formula & symmetry & functional & static electronic birefringence \\
\hline
Cs2TlBiBr6 & P21/c & ML-r2SCAN+rVV10 shifted to the HSE06 gap & 0.0204 \\
Li4Al8Nb3VN16 & Amm2 & ML-r2SCAN shifted to the HSE06 gap & 0.090 \\
Sb14H10ClN3Pd & C2/c & ML-r2SCAN+rVV10 shifted to the HSE06 gap & 0.39 \\
C4H10Bi & P21/c & ML-r2SCAN+rVV10 shifted to the HSE06 gap & 0.125 \\
GaOF & P21 & ML-r2SCAN shifted to the HSE06 gap & 0.049 \\
RbC3O3 (dirubidium rhodizonate) & Fddd & ML-r2SCAN shifted to the HSE06 gap & 0.93 \\
K6Na3Mg3Np3Hg4Te15 & R3 & ML-r2SCAN+rVV10 shifted to the HSE06 gap & 0.082 \\
BaCaSc2F10 & I4/mmm & ML-r2SCAN shifted to the HSE06 gap & 0.0123 \\
GaSi2AsTe6 & P21 & ML-r2SCAN+rVV10 shifted to the HSE06 gap & 0.38 \\
Ca2Y3Sb3O14 & P-6 & ML-r2SCAN shifted to the HSE06 gap & 0.0108 \\
CdZnLaO6 & C2/c & ML-r2SCAN+U shifted to the HSE06 gap & 0.199 \\
AgCaRhF6 & P312 & ML-r2SCAN+U shifted to the HSE06 gap & 0.0219 \\
Ce3In2Cu3GeSe7 & Pnma & ML-r2SCAN+rVV10 shifted to the HSE06 gap & 0.127 \\
BaV2O3(PO4)2 & R-3m & ML-r2SCAN shifted to the HSE06 gap & 0.057 \\
TaO(OH) & P21/m & ML-r2SCAN+U+rVV10 shifted to the HSE06 gap & 0.157 \\
Li2CaBr5 & Cm & ML-r2SCAN+U+rVV10 shifted to the HSE06 gap & 0.47 \\
K3AcGa3B12S12I & P6322 & ML-r2SCAN shifted to the HSE06 gap & 0.0192 \\
Sr4CdF10 & R-3m & ML-r2SCAN shifted to the HSE06 gap & 0.0010 \\
Zr2OsPtSb2 & P-4m2 & ML-r2SCAN shifted to the HSE06 gap & 0.0073 \\
Tl4La3CeSe8 & R-3m & ML-r2SCAN+rVV10 shifted to the HSE06 gap & 0.0215 \\
HfOsH6 & Pm & ML-r2SCAN shifted to the HSE06 gap & 0.134 \\
Cs4La3CeS8 & R-3m & ML-r2SCAN+rVV10 shifted to the HSE06 gap & 0.064 \\
NaNbF6 (sodium hexafluoroniobate(V)) & R-3 & ML-r2SCAN shifted to the HSE06 gap & 0.0034 \\
Ac3AsO3 & Pnnn & ML-r2SCAN shifted to the HSE06 gap & 0.193 \\
Na4GaOsO6 & C2 & ML-r2SCAN shifted to the HSE06 gap & 0.176 \\
BaCa2FeF8 & P2/m & ML-r2SCAN+U shifted to the HSE06 gap & 0.0138 \\
Ca2SnGeTe4 & C2/m & ML-r2SCAN+rVV10 shifted to the HSE06 gap & 0.244 \\
Na2ZnRhCl8 & Cmmm & ML-r2SCAN shifted to the HSE06 gap & 0.55 \\
MnGaSeO6 & C2/c & ML-r2SCAN+U shifted to the HSE06 gap & 0.149 \\
Cs3KCa2Bi2 & P3m1 & ML-r2SCAN+rVV10 shifted to the HSE06 gap & 0.095 \\
In2ScTaO7 & Imm2 & ML-r2SCAN shifted to the HSE06 gap & 0.043 \\
Ag3Y2(BO3)3 & Amm2 & ML-r2SCAN shifted to the HSE06 gap & 0.031 \\